Estimated by a model fitted to DFT

Task: estimate the ML-predicted r2SCAN+rVV10 result for P4/mbm Ta3B2(100) on Pnnm PtGe2(110).
Answer: work of separation (WoS) 3.42 J/m²

Q: What does ML-predicted r2SCAN+rVV10 give for Pd20Te7(01-12) deposited on CuAu(001)?
A: The work of separation (WoS) is 2.89 J/m².

Task: estimate the ML-predicted r2SCAN+rVV10 result for P63/mmc Sr(0001) on Cmcm ZrSi2(021).
Answer: work of separation (WoS) 1.95 J/m²

Task: estimate the ML-predicted r2SCAN+rVV10 result for ThRh3(100) deposited on KMgF3(100) (remark: this method failed a lab check: work of separation).
Answer: work of separation (WoS) 1.09 J/m²

Task: estimate the ML-predicted r2SCAN+rVV10 result for Ca(001) on Al-ended Ta2AlC(0001) (211 MAX structure) (remark: this method has passed no lab check, and failed one on pairs that react).
Answer: interfacial cleavage energy 1.83 J/m²

Task: estimate the ML-predicted r2SCAN+rVV10 result for Pm-3m NiAl(111) on Fm-3m HfO2(110) (remark: this method failed a lab check: work of separation).
Answer: work of separation (WoS) 2.17 J/m²

Q: What does ML-predicted r2SCAN+rVV10 give for Pt2Ge3(100) deposited on Au(100)?
A: The work of separation (WoS) is 2.59 J/m².

Task: estimate the ML-predicted r2SCAN+rVV10 result for SrZn2P2(0001) deposited on TbN(100).
Answer: work of separation (WoS) 1.14 J/m²